Learned estimates of DFT results (not first-principles results):

We ran ML-r2SCAN on Sr2Be2As3 [C2/m] and found that its magnetic moment per atom is 0.000 μB per atom.
When SrYAuTeS2 [Cmcm] is calculated with ML-r2SCAN+rVV10 shifted to the HSE06 gap, the long-wavelength refractive index is 2.65.
We ran ML-r2SCAN+U on Rb3FeAs2O6 [P-3m1] and found that its μ0M is 0.001 T.
When Nb5IrRh3W2 [P4/nmm] is calculated with ML-r2SCAN, the ε″ (interband, 0.5 eV) is 82.